These calculated values have been blurred a little, so none is exact

{"formula": "hafnium zirconate", "sg": "Pc", "case": "Ga-H pair (Ga_Hf–H_i), ordered alloy phase", "xc": "approximate HSE06 hybrid DFT", "(0/+) charge transition level above the VBM [eV]": 1.29}
{"formula": "quartz (silicon dioxide)", "sg": "P3221", "case": "As-F pair (As_Si–F_i)", "xc": "approximate HSE06 hybrid DFT", "remark": "F_i can rearrange into a lower defect", "pairing energy (> 0 is attractive) for As_Si^+ + F_i^- ⇌ (As_Si-F_i)^0 [eV]": 2.23}
{"formula": "hafnium dioxide", "sg": "Pca21", "case": "H interstitial migration, polar orthorhombic, 1- charge state", "xc": "approximate r2SCAN meta-GGA", "ΔE_m ([1 0 0] direction) [eV]": 0.35}
{"formula": "wurtzite GaN", "sg": "P63mc", "case": "Ca on Ga's site next to Cd on Ga's site", "xc": "approximate HSE06 hybrid DFT", "pairing energy (> 0 is attractive) for Ca_Ga^+ + Cd_Ga^0 ⇌ (Ca_Ga-Cd_Ga)^+ [eV]": 0.26}
{"formula": "monoclinic ZrO2", "sg": "P21/c", "case": "La on Zr's site next to interstitial H", "xc": "approximate HSE06 hybrid DFT", "pairing energy (> 0 is attractive) for La_Zr^0 + H_i^+ ⇌ (La_Zr-H_i)^+ [eV]": 0.05}
{"formula": "aluminium oxide", "sg": "C2/m", "case": "As interstitial migration, θ-phase, 1- charge state", "xc": "approximate r2SCAN meta-GGA", "ΔE_m ([0 1 0] direction) [eV]": 0.5}
{"formula": "4H-SiC", "sg": "P63mc", "case": "B on C's site next to Si on C's site", "xc": "approximate HSE06 hybrid DFT", "pairing energy (> 0 is attractive) for B_C^0 + Si_C^+ ⇌ (B_C-Si_C)^+ [eV]": 1.42}
{"formula": "h-BN", "sg": "P63/mmc", "case": "O on N's site", "xc": "approximate HSE06 hybrid DFT", "(−/0) charge transition level above the VBM [eV]": 5.68}
{"formula": "wurtzite AlN", "sg": "P63mc", "case": "Ga on Al's site next to Zn on Al's site", "xc": "approximate HSE06 hybrid DFT", "pairing energy (> 0 is attractive) for neutral defects [eV]": -0.27}
{"formula": "rutile TiO2", "sg": "P42/mnm", "case": "Ga on Ti's site next to Nb on Ti's site", "xc": "approximate HSE06 hybrid DFT", "remark": "sensitive to the host's soft mode", "(−/0) charge transition level above the VBM [eV]": 3.58}
{"formula": "cubic scandium(III) oxide", "sg": "Ia-3", "case": "Si-Zr pair (Si_Sc–Zr_Sc)", "xc": "approximate HSE06 hybrid DFT", "pairing energy (> 0 is attractive) for Si_Sc^+ + Zr_Sc^+ ⇌ (Si_Sc-Zr_Sc)^2+ [eV]": -0.69}